# Estimates from a network trained on simulations for known or invented materials

| Compound | Space group | System | Method | Remark | Result |
|---|---|---|---|---|---|
| Ba3SiO4(O2) | #15 | - | ML-DFT (r2SCAN) | - | Tr(κL)/3 of the isotopically pure material at room temperature (BTE, r2SCAN functional) 0.93 W/mK |
| ordered W0.5Mo0.5Se2 | #38 | Nb_W | ML-r²SCAN+rVV10 with HSE06 band edges | further charges may be stable | (0/-) acceptor level above the valence band 0.07 eV |